Estimates for ideal, clean interfaces

We ran surrogate r²SCAN+rVV10 on rhombohedral BiI₃(0001) on top of monoclinic YNbO₄(221̄) and found that its interface separation energy is 0.32 J/m². When cubic LiCl(100) on top of tetragonal ZnGa₂Se₄(001) is calculated with surrogate r²SCAN+rVV10, the interface separation energy is 0.42 J/m². When the La(001)/Li₂O(110) (antifluorite structure) interface is calculated with surrogate r²SCAN+rVV10 (remark: this method failed a lab check: a work of adhesion's change between two substrates), the work of interfacial separation per unit area is 0.9 J/m². We ran surrogate r²SCAN+rVV10 on C11b TaNi₂(112) on top of orthorhombic CaSO₄(010) (remark: this method failed a lab check: work of separation) and found that its interface separation energy is 0.82 J/m². When ε-ZnO₂H₂(010) on top of rhombohedral B(101̄1) is calculated with surrogate r²SCAN+rVV10, the interface separation energy is 3.35 J/m². We ran surrogate r²SCAN+rVV10 on P63/mmc TiSe(10-10) on Pm-3n Mo3Ge(100) and found that its interface separation energy is 2.55 J/m². We ran surrogate r²SCAN+rVV10 on the Sr(111)/B-ended MgB₂(101̄4) (aluminium diboride structure) interface (remark: this method has passed no lab check, and failed one on pairs that react) and found that its work of interfacial separation per unit area is 1.75 J/m². When CdI2-type PdTe₂(0001) on top of cubic HfW₂(111) is calculated with surrogate r²SCAN+rVV10, the interface separation energy is 3.06 J/m².